# Values estimated by a neural network for known or invented materials (not calculations)

compound & space group & functional & result \\
\hline
ordered Ti0.1Zr0.9O2 & C2/m, monoclinic & ML-HSE06, on the structure from r2SCAN & high-frequency dielectric constant (HSE06) 4.7 \\
CuInAs4S8 & R3m, rhombohedral & ML-r²SCAN & high-frequency dielectric constant ε_∞ (r2SCAN) 14 \\
C10H20O6 & P2_1, monoclinic & ML-HSE06 & high-frequency relative permittivity 2.3 \\
Sb2TiInO6 & C2/c, monoclinic & ML-HSE06 & high-frequency relative permittivity 5.0 \\
Sr3ZrF10 & C2/m, monoclinic & ML-r²SCAN & high-frequency relative permittivity 2.3 \\
SI2O6 & C2/c, monoclinic & ML-HSE06 & high-frequency relative permittivity 4.4 \\
YSc2AgS5 & Cmc2_1, orthorhombic & ML-r²SCAN & high-frequency relative permittivity 8.0 \\
NaErO2 & C2/c, monoclinic & ML-r²SCAN & high-frequency relative permittivity 3.4 \\
K3Sc3In4S12 & P1 & ML-r²SCAN & high-frequency dielectric constant ε_∞ (r2SCAN) 5.1 \\
KInGa2Te4 & I422, tetragonal & ML-r²SCAN & high-frequency dielectric constant ε_∞ (r2SCAN) 10 \\
Lu5Sc11O24 & P1 & ML-HSE06 & high-frequency relative permittivity 3.8 \\
KSi2As3 & C2/c, monoclinic & ML-r²SCAN & high-frequency relative permittivity 9 \\
Ag2MgSiSeTe3 & Cm & ML-r²SCAN & high-frequency dielectric constant ε_∞ (r2SCAN) 7.7 \\
MnH2P2O7 & C2/c, monoclinic & ML-HSE06 & high-frequency relative permittivity 2.5 \\
NaMnCrF6 & P321 & ML-r2SCAN+U+rVV10 and HSE06 & high-frequency relative permittivity 2.2 \\
LiIn4AlS8 & F-43m & ML-r²SCAN & high-frequency dielectric constant ε_∞ (r2SCAN) 6.1 \\
Sr4ON2 & Cmc2_1, orthorhombic & ML-r²SCAN & high-frequency dielectric constant ε_∞ (r2SCAN) 5.7 \\
MnTcMo6O18 & P6122 & ML-r2SCAN+U and HSE06 & high-frequency relative permittivity 6.8 \\
BaGa4O7 & P-31c, trigonal & ML-HSE06 & high-frequency relative permittivity 3.4 \\
Ti3TlN3O12 & Pc, monoclinic & ML-HSE06 & high-frequency relative permittivity 3.7 \\
NaTaH2SO3 & P2_1/c, monoclinic & ML-HSE06 & high-frequency relative permittivity 3.4 \\
HgGa2Se4 & I-4, tetragonal & ML-HSE06 & high-frequency relative permittivity 7.1 \\
Ba2CeCu3O6 & P4/mmm, tetragonal & ML-HSE06, on the structure from r2SCAN+U & high-frequency relative permittivity 4.6 \\
KRbBHO3 & Pnma, orthorhombic & ML-r²SCAN & high-frequency relative permittivity 2.4 \\
Ra4NaIrO8 & Cmmm, orthorhombic & ML-HSE06 & high-frequency relative permittivity 4.7 \\
Au2V2O7 & P-1, triclinic & ML-HSE06 & high-frequency relative permittivity 5.9 \\
Ca2Fe2OS2F2 & I4/mmm, tetragonal & ML-HSE06 & high-frequency relative permittivity 4.4 \\
Mg2GaGe2P5 & C222_1, orthorhombic & ML-r²SCAN & high-frequency dielectric constant ε_∞ (r2SCAN) 9 \\
SrSiF6·2H2O & C2/m, monoclinic & ML-r²SCAN & high-frequency relative permittivity 2.0 \\
K2MnS2 & Pban & ML-r2SCANh & high-frequency relative permittivity 3.6 \\
Sr6B3H2BrN6 & P2_1/m, monoclinic & ML-HSE06 & high-frequency relative permittivity 3.6 \\
Ba2MnPoO6 & C2/m, monoclinic & ML-HSE06 & high-frequency relative permittivity 6.8 \\